Rb2Se (space group Pnma), substitutional As on the Se site by an ML model of the study of a defect (r2SCAN, against HSE06's band edges) (remark: further charges may be stable) => defect's formation energy in mid-gap, under the growth that favours it 0.6 eV
MgCdSn2As4 (space group I-4), interstitial Cd by an ML model of the study of a defect (r2SCAN+rVV10, against HSE06's band edges) (remark: further charges may be stable) => defect's formation energy in mid-gap, under the growth that favours it 1.5 eV
SrHfO3 (space group C2/c), interstitial Sr, in the growth that favours it most by ML-r2SCAN with HSE06 band edges (remark: further charges may be stable) => formation energy with Fermi level in mid gap 0.8 eV
Ba2CaTeO6 (space group R-3), Au on Ca's site, in the growth that favours it most by ML-r2SCAN with HSE06 band edges (remark: further charges may be stable) => formation energy with Fermi level in mid gap 1.0 eV
Cs2Hg2Te2S (space group C2/m), substitutional Ga on the Hg site, in the growth that favours it most by ML-r2SCAN with HSE06 band edges (remark: further charges may be stable) => formation energy with Fermi level in mid gap 0.3 eV
MgBe3S4 (space group P-43m), interstitial S, in the growth that favours it most by ML-r2SCAN with HSE06 band edges (remark: further charges may be stable) => formation energy with Fermi level in mid gap 2.2 eV
SnSeS (space group P2_1/c), Se antisite on the Sn site, in the growth that favours it most by ML-r2SCAN+rVV10 with HSE06 band edges (remark: further charges may be stable) => formation energy with Fermi level in mid gap 1.3 eV
CuInSiS4 (space group I-4), substitutional N on the S site, in the growth that favours it most by ML-r2SCAN with HSE06 band edges (remark: further charges may be stable) => formation energy with Fermi level in mid gap 2.4 eV
RuGa2 (space group Fddd), substitutional Si on the Ga site, in the growth that favours it most by ML-r2SCAN with HSE06 band edges (remark: further charges may be stable) => formation energy with Fermi level in mid gap 0.5 eV
TiSiO4 (space group F-43m), substitutional P on the Si site, in the growth that favours it most by ML-r2SCAN with HSE06 band edges (remark: further charges may be stable) => formation energy with Fermi level in mid gap -0.2 eV
Ag2CdSnS4 (space group I-42m), substitutional Ca on the Ag site, in the growth that favours it most by ML-r2SCAN with HSE06 band edges (remark: further charges may be stable) => formation energy with Fermi level in mid gap 0.8 eV
Ge4TeSe3 (space group Pmn2_1), F interstitial by an ML model of the study of a defect (r2SCAN, against HSE06's band edges) (remark: further charges may be stable) => defect's formation energy in mid-gap, under the growth that favours it 0.8 eV
K2NpUMnSnS6 (space group Cmcm), substitutional Ni on the K site, in the growth that favours it most by ML-r2SCAN+rVV10 with HSE06 band edges (remark: further charges may be stable) => formation energy with Fermi level in mid gap 1.5 eV
ZnBe3Se4 (space group P-43m), substitutional F on the Se site by an ML model of the study of a defect (r2SCAN, against HSE06's band edges, with one trapped carrier's self-interaction removed) (remark: further charges may be stable) => defect's formation energy in mid-gap, under the growth that favours it 2.1 eV
Na2MgSi5O12 (space group P2/c), La on Na's site, in the growth that favours it most by ML-r2SCAN with HSE06 band edges (remark: further charges may be stable) => formation energy with Fermi level in mid gap 0.5 eV
Pb2Fe2O5 (space group Pbcn), Fe antisite on the Pb site by an ML model of the study of a defect (r2SCAN, against HSE06's band edges, with one trapped carrier's self-interaction removed) (remark: further charges may be stable) => defect's formation energy in mid-gap, under the growth that favours it 1.3 eV
TaHSe2 (space group R3m), H vacancy, in the growth that favours it most by ML-r2SCAN+rVV10 with HSE06 band edges (remark: further charges may be stable) => formation energy with Fermi level in mid gap 0.9 eV
RuGe (space group P2_13), substitutional Ga on the Ge site, in the growth that favours it most by ML-r2SCAN with HSE06 band edges (remark: further charges may be stable) => formation energy with Fermi level in mid gap 0.1 eV
GaAs (space group F-43m), Be on Ga's site, in the growth that favours it most by ML-r2SCAN with HSE06 band edges (remark: further charges may be stable) => formation energy with Fermi level in mid gap -0.1 eV
Zn2P2S6 (space group C2/m), Cl on S's site, in the growth that favours it most by ML-r2SCAN+rVV10 with HSE06 band edges (remark: further charges may be stable) => formation energy with Fermi level in mid gap 1.3 eV
Ca4PoSe3 (space group R-3m), interstitial Se, in the growth that favours it most by ML-r2SCAN+rVV10 with HSE06 band edges (remark: further charges may be stable) => formation energy with Fermi level in mid gap 2.4 eV
Ge3O4 (space group P4_2/mbc), substitutional In on the O site, in the growth that favours it most by ML-r2SCAN with HSE06 band edges (remark: further charges may be stable) => formation energy with Fermi level in mid gap 3.7 eV
Ag2Fe2SeS3 (space group C2), Se antisite on the S site, in the growth that favours it most by ML-r2SCAN+rVV10 with HSE06 band edges (remark: further charges may be stable) => formation energy with Fermi level in mid gap 0.0 eV
SrSi6N8 (space group Imm2), substitutional O on the N site, in the growth that favours it most by ML-r2SCAN with HSE06 band edges (remark: further charges may be stable) => formation energy with Fermi level in mid gap 0.0 eV